Surrogate-model predictions

At the surrogate HSE06 level, the Ge-on-Ga substitution as a nearest neighbour of an interstitial Ga atom in hexagonal GaN shows an energy lowering upon pairing, Ge_Ga(+1) + Ga_i(+1) → Ge_Ga–Ga_i(+2) of -0.23 eV.

According to ML-HSE06, a vacancy of Ti next to interstitial Cu in anatase (TiO2) has a neutral-state association energy of 3.52 eV.

At the estimated HSE06 level, chlorine substituting for oxygen beside boron at a silicon site in sinoite (Si2N2O) shows a binding energy (positive if they attract) (B_Si(-1) + Cl_O(+1) → B_Si–Cl_O(0)) of 2.2 eV.

According to ML-predicted HSE06, Ca on Al's site next to Fe on Al's site in alpha-Al2O3 (R-3c) has a binding energy, neutral complex from neutral partners of 1.01 eV.

According to estimated HSE06, the 1NN complex of one Zr atom in place of a host B atom with the Co interstitial in bulk hexagonal BN has an equilibrium binding energy at the conduction band's bottom of 1.43 eV.

According to ML-HSE06, an extra Cu atom between lattice sites in the first coordination shell of the Al_Hf substitutional defect in monoclinic HfO2 (P21/c) has a charge-neutral pair binding energy of 5.22 eV.

At the estimated HSE06 level, Ca on Ga's site next to Na on Ga's site in zinc-blende GaAs shows a neutral complex dissociation energy of 0.39 eV.

At the ML-estimated HSE06 level, Hf at a Si site next to Se on the N site in β-Si3N4 shows an energy lowering upon pairing, Hf_Si(-2) + Se_N(-1) → Hf_Si–Se_N(-3) of 0.16 eV.

According to ML-predicted HSE06, F on As's site next to interstitial F in zinc-blende BAs has a binding energy for E_F pinned at the valence band's top of 2.43 eV.

At the ML-HSE06 level, a nearest-neighbor pair of La in place of one Al atom and Ca in place of one Al atom in wurtzite AlN shows a reaction energy gain for Ca_Al(-1) + La_Al(0) → Ca_Al–La_Al(-1) of -0.03 eV.

According to surrogate HSE06, an interstitial Na atom with the Sc-on-Si substitution as its nearest neighbour in α-quartz SiO2 has a binding energy when E_F lies at the valence band's top of 0.29 eV.

According to estimated HSE06, scandium substituting for silicon beside substitutional chlorine on the carbon sublattice in 4H-SiC has a Fermi-level-dependent binding energy at the conduction band's bottom of 0.78 eV.

At the estimated HSE06 level, the Cl interstitial and F on the Se sublattice on neighbouring sites in zinc-blende ZnSe (F-43m) shows an energy released by the reaction F_Se(+1) + Cl_i(-1) → F_Se–Cl_i(0) of 1.26 eV.

At the ML-HSE06 level, the V_Si-Na_i pair in silicon shows an equilibrium binding energy at the conduction band's bottom of 1.46 eV.

According to surrogate HSE06, C on Zr's site next to interstitial Mn in monoclinic ZrO2 has a complex binding energy, C_Zr(-2) + Mn_i(0) → C_Zr–Mn_i(-2) of 2.43 eV.

At the ML-HSE06 level, a nearest-neighbor pair of lanthanum at a germanium site and arsenic replacing a silicon atom in zinc-blende SiGe (F-43m) (an ordered alloy) shows an energy released by the reaction As_Si(+1) + La_Ge(0) → As_Si–La_Ge(+1) of 0.57 eV.